Wherever a method is named below, the value is a machine-learned estimate of what it would give, not a calculation or measurement. Some random noise has been added.

For a system consisting of the complex formed when an interstitial Nb atom joins a vacancy decorated with one Si on adjacent substitutional sites in germanium, the ML-predicted HSE06 incremental binding energy (separate cluster and interstitial minus the combined complex, all neutral) is about 3.7 eV.
When a defect pair in germanium with the Co interstitial next to C occupying one Ge site is treated with ML-predicted HSE06, the neutral complex binding energy is about 0.7 eV.
Turning to Zn at an interstitial site at the junction of GdSi (FeB type) and SiGe(110) (remark: an idealized interface), the ML-predicted r2SCAN interface segregation energy (lowest-energy interface site minus semiconductor bulk site) amounts to -3.0 eV.
If ML-predicted r2SCAN is used for one Co atom in an interstitial position located at the Si(111)/Rh2Si boundary (remark: an idealized interface), the resulting bulk-to-interface segregation energy is about -2.5 eV.
Modelling a single W interstitial at the interface of Si(110) with an overlayer of WGe2 (MoSi2 type) (remark: an idealized interface) with ML-predicted r2SCAN, one finds that the best-site segregation energy is -1.95 eV.
We report the ML-predicted HSE06 total association energy (energy released when the vacancy and all dopants come together, all species neutral) for a complex of one vacancy and two As on adjoining lattice sites in silicon as 3.40 eV.
For the complex binding energy (sum of the two neutral formation energies minus that of the neutral pair) of Na substituting for C as a nearest neighbour of W on the C sublattice in diamond, ML-predicted HSE06 yields 4.36 eV.
Note on an overlayer of Sb(0001) on TiSi2(001) (C54 structure) with O at 7.3 atoms per nm² at the buried interface (remark: not checked against measurements): relaxed separation work (lower of the values for leaving the impurity on the film or on the substrate) with ML-predicted r2SCAN is about 0.13 J/m².
Checked the ML-predicted r2SCAN work of separation (relaxed separated slabs minus the joined interface, per unit area, with the impurity on its preferred side) for an overlayer of Mo(110) on NbB(111) (CrB structure) with 6.8 C atoms per square nanometre at the buried interface (remark: not checked against measurements) and got about 4.30 J/m².
For a system consisting of substitutional Zn on the Si site at the interface of SiGe(001) with an overlayer of Ga (remark: an idealized interface), the ML-predicted r2SCAN dopant segregation energy (positive if the dopant prefers the semiconductor interior to every interface site) is -0.4 eV.
For an interface between amorphous Ta0.7Ga0.3O2.2 and Si(001) containing an interstitial Ru atom (remark: an idealized interface; a learned potential made the glass), the best-site segregation energy (interface minus semiconductor interior) at the ML-predicted r2SCAN level of theory is 0.65 eV.
The value we adopt for the ML-predicted HSE06 binding energy (cost of moving the two defects far apart, all species neutral) of a complex of H on the Si sublattice and one Nb atom in an interstitial position at nearest-neighbour separation in silicon is 2.91 eV.
The binding energy (neutral pair relative to its separate neutral parts, positive if bound) that ML-predicted HSE06 assigns to Bi occupying one O site next to Cu at an interstitial site in monoclinic HfO2 is about 2.9 eV.
For Pd(111) on orthorhombic perovskite-type SrSnO3(001) with S at a dose of 3.3e14 cm^-2 trapped beneath the film (remark: not checked against measurements), the ML-predicted r2SCAN interfacial work of separation is 0.6 J/m².
The ML-predicted HSE06 value of the stepwise interstitial binding energy for a single Be3V defect in germanium with a single Fe interstitial attached (remark: all defects neutral) is about 2.0 eV.
With the ML-predicted r2SCAN functional, the impurity-modified work of separation for the In(101)-on-rock salt-type ZrC(001) interface carrying O impurities at 1.2e15 cm⁻² (remark: not checked against measurements) works out to 1.0 J/m².
Result for the CuPd(110)/PdCoO2(01-12) (delafossite structure) interface with 9.7e14 C atoms per square centimetre (remark: not checked against measurements), ML-predicted r2SCAN level, work of separation after relaxation: about 1.18 J/m².
ML-predicted HSE06 predicts the binding energy (cost of moving the two defects far apart, all species neutral) for the Ba-on-Si substitution paired with Ba occupying one Si site at nearest-neighbour distance in SiGe, ordered as zinc blende (the real alloy is random) to be 1.43 eV.
